ML-r2SCAN predicts that ScNi2P2 (P4/nmm) has a plasma frequency of 3.7 eV. ML-r²SCAN, from the Fermi surface predicts that ordered Mg1.5Zn3.5Al (R-3m) has a mean plasma frequency of 6.1 eV. ML-r2SCAN gives Ca14NbIn29Re2 (Amm2) a plasma frequency of 2.3 eV. ML-r2SCAN gives Sr2Mg2In (R-3m) a plasma frequency of 3.4 eV. ML-r2SCAN gives O12ZnCo3 (Pmmm) a plasma frequency of 1.4 eV. ML-r2SCAN predicts that Nb3Fe8Pt (R3m) has a plasma frequency of 2.5 eV. ML-r²SCAN+rVV10 predicts that Ba3Ga4Bi4 (Immm) has a plasma frequency of 2.8 eV. ML-r2SCAN predicts that MnPt3Te8 (C2/m) has a plasma frequency of 3.0 eV. ML-r2SCAN gives ZrNb2Ga2Ge2 (Cm) a plasma frequency of 2.8 eV. ML-r2SCAN gives Ce2Ag3SnPd8 (Cmme) a plasma frequency of 2.9 eV. ML-r2SCAN gives Ba2Ir4Sn3Te (P-4m2) a plasma frequency of 3.1 eV. ML-r2SCAN predicts that PtPd4Mo5 (P4/mmm) has a plasma frequency of 5.9 eV. ML-r²SCAN, from the Fermi surface gives MoZn2 (Immm) a mean plasma frequency of 4.3 eV. ML-r2SCAN gives La5YAg6 (Cmmm) a plasma frequency of 4.0 eV. ML-r2SCAN gives Sc7MoN8 (I4_1/amd) a plasma frequency of 2.3 eV. ML-r2SCAN gives Ti2Pd12P7 (P-6) a plasma frequency of 1.9 eV. ML-r2SCAN gives Hf4NiC2 (Cmcm) a plasma frequency of 3.2 eV. ML-r2SCAN predicts that Y3Pt2Ni (Cmmm) has a plasma frequency of 5.9 eV. ML-r2SCAN gives Y2PdAs2 (P6_3/mmc) a plasma frequency of 1.9 eV. ML-r2SCAN predicts that ZrNbGaCu5Si (C2/m) has a plasma frequency of 3.4 eV. ML-r2SCAN predicts that AlV5Mg6 (Cmmm) has a plasma frequency of 2.1 eV. ML-r2SCAN gives V4CuAlC2 (P-6m2) a plasma frequency of 3.0 eV. ML-r2SCAN gives Nb21VZn8C15 (P6_3/mmc) a plasma frequency of 2.0 eV. ML-r2SCAN gives Ca2Al10PdW (P4/mmm) a plasma frequency of 4.0 eV. ML-r2SCAN predicts that Sc3Pd5Al (Imma) has a plasma frequency of 3.6 eV. ML-r2SCAN gives Ag4Zn2Al5 (C2/m) a plasma frequency of 5.9 eV. ML-r2SCAN predicts that AlTi2Pt2RhZn2 (P4mm) has a plasma frequency of 2.7 eV. ML-r²SCAN+rVV10 predicts that Ba2ZnBi3As (P-4m2) has a plasma frequency of 4.0 eV. ML-r2SCAN gives Mn2Fe7AsPt (P4/m) a plasma frequency of 3.8 eV. ML-r2SCAN predicts that ErY2InO (P4/mmm) has a plasma frequency of 3.8 eV. ML-r²SCAN+rVV10 gives Rb3NaBi3S9 (Ibam) a plasma frequency of 1.2 eV. ML-r2SCAN predicts that ZrAl4P3Pd16Rh (P1) has a plasma frequency of 2.7 eV.